Machine-learning estimates, not calculations

Q: What does ML-r2SCAN+rVV10 give for I41md TaP(103) on P42/mnm ZnF2(110) (remark: this method failed a lab check: work of separation)?
A: The work of separation is 0.6 J/m².

Q: What does ML-r2SCAN+rVV10 give for cubic ScPtSb(110)/tetragonal BPO₄(100)?
A: The work of separation is 1 J/m².

Q: What does ML-r2SCAN+rVV10 give for cubic PdCu₃(110)/orthorhombic Ca₃SiO(100) (remark: this method failed a lab check: work of separation)?
A: The work of separation is 2.3 J/m².

Q: What does ML-r2SCAN+rVV10 give for half-Heusler LiAlSi(100)/tetragonal LaCuOSe(100)?
A: The work of separation is 1.5 J/m².

Q: What does ML-r2SCAN+rVV10 give for P63/mmc WS2(0001) on I-42d CuGaSe2(101)?
A: The work of separation is 0.2 J/m².

Q: What does ML-r2SCAN+rVV10 give for cubic PtAl(100)/fcc Au(100)?
A: The work of separation is 2.5 J/m².

Q: What does ML-r2SCAN+rVV10 give for rutile IrO₂(101)/cubic HfW₂(111)?
A: The work of separation is 6.2 J/m².

Task: estimate the ML-r2SCAN+rVV10 result for tetragonal MnAl(001)/hexagonal GaN(101̄0) (remark: this method failed a lab check: work of separation).
Answer: work of separation 2.5 J/m²

Task: estimate the ML-r2SCAN+rVV10 result for Fd-3m LaRu2(100) on Fm-3m Co2MnAl(100).
Answer: work of separation 4.1 J/m²

Task: estimate the ML-r2SCAN+rVV10 result for P6/mmm MgB2(10-11) on Pm-3m NdCd(110).
Answer: work of separation 2.1 J/m²

Q: What does ML-r2SCAN+rVV10 give for Ti(0001) deposited on AlPO₄(101̄2) (remark: this method failed a lab check: a work of adhesion's change between two substrates)?
A: The work of separation is 2.4 J/m².

Task: estimate the ML-r2SCAN+rVV10 result for P4/mmm CoPt(100) on Pnma SrCaSi(001) (remark: this method failed a lab check: work of separation).
Answer: work of separation 3 J/m²